Approximate values: calculated results with some random noise added.

The table lists the approximate HSE06 complex binding energy (neutral defects, energy cost of separating the pair) for Nb substituting for Sn complexed with Zn substituting for Sn in cassiterite (SnO2) as 3.1 eV.
For a system consisting of Ti on Al's site next to Zr on Al's site in wurtzite AlN (P63mc), the approximate HSE06 complex binding energy (neutral defects, energy cost of separating the pair) is about 0.54 eV.
Within the approximate HSE06 approximation, the complex binding energy (neutral defects, energy cost of separating the pair) for F substituting for O complexed with Sr substituting for Hf in ordered Hf0.5Zr0.5O2 (Pc, an ordered alloy) takes the value about 4.93 eV.
Within the approximate HSE06 approximation, the complex binding energy (neutral defects, energy cost of separating the pair) for Si substituting for In complexed with a native O interstitial in cubic In2O3 takes the value 1.2 eV.
Approximate HSE06 complex binding energy (neutral defects, energy cost of separating the pair) for substitutional C complexed with substitutional Ga in diamond-cubic Ge: about 0.5 eV.
The approximate HSE06 complex binding energy (neutral defects, energy cost of separating the pair) for Ga substituting for Hf complexed with Sc substituting for Hf in ordered Hf0.5Zr0.5O2 (Pc, an ordered alloy) (remark: the host may rearrange around Ga_Hf–Sc_Hf(0)) is 0.60 eV.
At the approximate HSE06 level, the complex binding energy (neutral defects, energy cost of separating the pair) for Al substituting for Si complexed with Al substituting for Si in sinoite (Si2N2O) is about -0.01 eV.
Approximate HSE06 complex binding energy (neutral defects, energy cost of separating the pair) for substitutional As complexed with substitutional Be in C (Fd-3m): 6.54 eV.
The complex binding energy (neutral defects, energy cost of separating the pair) for F on O's site next to Zn on Ga's site in beta-Ga2O3 (C2/m), according to approximate HSE06, is 3.9 eV.
The table lists the approximate HSE06 complex binding energy (neutral defects, energy cost of separating the pair) for N substituting for O complexed with Y substituting for La in A-type La2O3 as about -0.14 eV.
In approximate HSE06, the complex binding energy (neutral defects, energy cost of separating the pair) associated with Zr on Si's site next to a vacancy of Si in α-quartz SiO2 (P3221) (remark: Zr_Si–v_Si can rearrange into a lower defect) is about 2.50 eV.
Within the approximate HSE06 approximation, the complex binding energy (neutral defects, energy cost of separating the pair) for Sc on Hf's site next to interstitial H in HfZrO4 (Pc, an ordered alloy) takes the value about 4.75 eV.
If approximate HSE06 is used for O substituting for N complexed with Si substituting for B in zinc-blende BN, the resulting complex binding energy (neutral defects, energy cost of separating the pair) is about 2.43 eV.
In this work, the complex binding energy (neutral defects, energy cost of separating the pair) for S substituting for O complexed with a native O interstitial in monoclinic Ga2O3 at the approximate HSE06 level is 1.60 eV.
